Ru₃Ni₅Cu₅Y₁₁ in C2/m; ML-DFT (r2SCAN); DOS at E_F 0.64 per eV per atom
Al2CoTe in P4/mmm; ML-DFT (r2SCAN); DOS at E_F 0.28 per eV per atom
Mo₅Ga₅Cr₂V₃C₅ in P4bm; ML-DFT (r2SCAN); DOS at E_F 0.45 per eV per atom
ZnNiTiP₃O₁₂ in R3c; ML-r2SCAN+U; DOS at E_F 0.12 per eV per atom